# Predictions of a model fitted to DFT for materials that may not exist (not calculations)

Compound  Space group  System  Theory  Remark  Result
cubic ZnGa₂O₄(100) covered by L12 VRh₃(100)  -  -  ML-r2SCAN+rVV10  this method failed a lab check  ideal work of separation 3.3 J/m²
Mn2ScGe  Imm2  neutral Sc vacancy, Sc-rich  ML-DFT (r2SCAN)  -  E_form 2.1 eV
AlAs/GaP₀.₆₂₅As₀.₃₇₅ interface, (001) orientation, at the in-plane lattice constant of GaAs  -  -  ML-HSE06 with spin–orbit coupling  this method failed a lab check  conduction band offset ΔE_c (positive if lower in AlAs) 0.1 eV
RbBSe2  P-1  -  ML-r2SCAN+rVV10  -  modulus of rigidity 7 GPa